# Machine-learning estimates for materials that may not exist (not simulated directly)

Within ML-r²SCAN+rVV10, CuP2O6 (P-1) is found to have a mean electron mass of 18 m_e.

Within ML-r2SCAN meta-GGA, the (114) surface of Ni6AsGe (P4/mmm) is found to have a work function of 4.8 eV.

Within ML-HSE06 hybrid DFT, Al(Be) in BeMn15Ca8P16 (P3m1) (remark: further charges may be stable) is found to have a transition level above valence band (+1/0) of 1.2 eV.

amorphous Zn53Sb28Hf11W8 oxide was studied in ML-r2SCAN meta-GGA (remark: a learned potential made the glass), where its static dielectric constant equals 15.

the Au host with Mn solute at T = 450 K was studied in ML-r2SCAN meta-GGA, where its free energy of segregation to grain boundaries equals 0.0 eV.

Within ML-HSE06 + spin-orbit coupling, the In0.1875Ga0.8125As0.5P0.5/In0.3125Al0.0625Ga0.625As0.75P0.25 interface, pseudomorphic on GaAs(001) (remark: this method failed a lab check) is found to have an electron barrier from the first layer into the second of -0.2 eV.

Cu12InY4 (P-1) was studied in ML-r2SCAN meta-GGA, where its energy of formation equals -0.2 eV/atom.

GaS monolayer in contact with Rh(111) was studied in ML-r²SCAN+rVV10, where its unrelaxed work of separation equals 1.2 J/m².